Compound; Symmetry; Case; Theory; Remark; Result
Sc2SO6; P2/c, #13; -; ML-HSE06; -; predicted energy band gap 5.74 eV
Zr3Lu–HfO2 interface; -; -; ML-r2SCAN; "a learned potential made the glass; this method failed a lab check"; effective work function of the metal on the dielectric 3.40 eV
Pb(100)/monolayer α-In2Se3 (octahedral In down) contact; -; -; ML-r2SCAN+rVV10 with HSE06 band edges; this method failed a lab check; electron injection barrier -0.48 eV
Mn24Cu8Ag16SbAs3; Cm, #8; -; ML-r2SCAN; -; predicted energy band gap 0.00 eV
TmMg(111) [Pm-3m] deposited on BiVO4(010) [Pbcn]; -; -; ML-r2SCAN+rVV10; this method failed a lab check; work of separation W_sep 3.53 J/m²
Cs6Na3AlSb4; P63/mmc, #194; (20-23) facet, from the bulk band edges; ML-r2SCAN+rVV10; -; IP 2.41 eV
RuSi; P213, #198; H at an interstitial site (H_i); an ML model of the study of a defect (r2SCAN, against HSE06's band edges); further charges may be stable; defect formation energy (DFE) with E_F at the center of the band gap, under defect-favoring growth conditions 1.54 eV
melt-quenched amorphous hafnium lanthanum zirconium oxynitride (Hf0.72La0.15Zr0.13O0.903N0.681); -; -; ML-r2SCAN+rVV10; a learned potential made the glass; material density 8.76 g/cm^3
Nb2V3Si4; P21/c, #14; (1 1 1) facet; ML-r2SCAN; -; surface formation energy 2.22 J/m²
Cs3Sc3Tl2Fe2Hg5F30; P312, #149; -; ML-r2SCAN; without LO-TO splitting; highest optical phonon frequency at Γ 565 cm-1
GeTiO4; P21212, #18; -; ML-HSE06; -; high-frequency dielectric constant 4.97
Li4Nd3Ge4; Immm, #71; -; ML-r2SCAN; -; G 47.6 GPa